Q: What does ML-r²SCAN give for Rb3NaTl2H6 (P-3m1)?
A: The m_h* along c is 0.50 mₑ.

Task: estimate the ML-r²SCAN result for Y3Ge5ON9 (Pbcm).
Answer: m_h* along c 1.31 mₑ

Task: estimate the ML-r²SCAN result for Sr3CO5 (I4/mcm).
Answer: m_h* along c 3.2 mₑ

Q: What does ML-r²SCAN give for GdSiBO5 (P31)?
A: The m_h* along c is 1.59 mₑ.

Task: estimate the ML-r2SCAN+U result for KBaMnO4 (I-4).
Answer: m_h* along c 9.1 mₑ

Task: estimate the ML-r²SCAN result for NaRb2TaS4 (I-42m).
Answer: m_h* along c 2.51 mₑ

Task: estimate the ML-r²SCAN result for NaI3O8 (P-4).
Answer: m_h* along c 4.6 mₑ

Task: estimate the ML-r2SCAN+rVV10 result for LaTl3Te7 (P212121).
Answer: m_h* along c 1.73 mₑ

Q: What does ML-r²SCAN give for Mg2BiVO6 (Cmc21)?
A: The m_h* along c is 2.71 mₑ.

Task: estimate the ML-r²SCAN result for Na6Pd3Se4O2 (Cmc21).
Answer: m_h* along c 4.0 mₑ

Q: What does ML-r2SCAN+rVV10 give for CrSbSe3 (chromium antimony triselenide) (Pnma)?
A: The m_h* along c is 1.13 mₑ.

Q: What does ML-r²SCAN give for ZrP2O7 (zirconium(IV) pyrophosphate) (Pnnm)?
A: The m_h* along c is 4.8 mₑ.

Q: What does ML-r2SCAN+rVV10 give for BaSrCa2Sb2O (I4mm)?
A: The m_h* along c is 3.4 mₑ.

Q: What does ML-r²SCAN give for Tl2VTe4AuO12 (Pm)?
A: The m_h* along c is 6.8 mₑ.

Q: What does ML-r²SCAN give for Bi3RuH7 (Fmm2)?
A: The m_h* along c is 0.81 mₑ.

Q: What does ML-r²SCAN give for In2SnMoO8 (Cmmm)?
A: The m_h* along c is 2.08 mₑ.

Q: What does ML-r²SCAN give for Li4Hf3Se8 (R-3m)?
A: The m_h* along c is 3.1 mₑ.

Task: estimate the ML-r2SCAN+rVV10 result for LaPr7Te8IBr7 (P-1).
Answer: m_h* along c 1.22 mₑ

Q: What does ML-r2SCAN+U+rVV10 give for Cs4Mn3Cl10 (I4/mmm)?
A: The m_h* along c is 7.9 mₑ.

Task: estimate the ML-r2SCAN+rVV10 result for C14H13IAs2O5 (Cc).
Answer: m_h* along c 6.5 mₑ

Task: estimate the ML-r2SCAN+rVV10 result for Sc7RhBr12 (R-3).
Answer: m_h* along c 3.5 mₑ

Task: estimate the ML-r²SCAN result for K2Mg(SO4)2 (R-3m).
Answer: m_h* along c 8.3 mₑ

Q: What does ML-r²SCAN give for NaCa2InGe2 (Pnma)?
A: The m_h* along c is 0.64 mₑ.

Task: estimate the ML-r²SCAN result for KZn4Sb3O12 (R3).
Answer: m_h* along c 10.4 mₑ